compound	space group	system	functional	result
SmAuGe	P63mc	(10-12) surface	ML-RPBE	E_ad of H using RPBE -0.52 eV
(110)-oriented ordered Cd0.5Zn0.5S surface	I-42d, No. 122	-	ML-DFT (r2SCAN)	meta-GGA (r2SCAN) adsorption energy for *H 1.35 eV
(111)-oriented TiGaSi surface	Cmcm, No. 63	-	ML-DFT (r2SCAN)	meta-GGA (r2SCAN) adsorption energy for *N -1.16 eV
Ca3AlN3	P63/m	(10-10) surface	an ML model of the study of adsorption in HSE06 (starting from r²SCAN+rVV10's structures)	S adsorption energy (HSE06) -1.79 eV